According to ML-r²SCAN+rVV10, Ta$_{24.8}$Ba$_{6.6}$O$_{68.6}$ glass (remark: a learned potential made the glass) has a formation energy of -3.14 eV/atom.

At the ML-r²SCAN+rVV10 level, amorphous Hf63Ca25Cu12 oxide (remark: a learned potential made the glass) shows a formation energy of -3.45 eV/atom.

According to ML-r²SCAN+rVV10, amorphous C67H20Se6O7 at 1.950 g/cm³ (remark: a learned potential made the glass) has a formation energy of 0.08 eV/atom.

At the ML-r²SCAN+rVV10 level, aluminum-boron-carbon-nitrogen glass (28 at.% Al, 17 at.% B, 50 at.% C and 5 at.% N, ρ = 2.765 g/cm³) (remark: a learned potential made the glass) shows a formation energy of 0.13 eV/atom.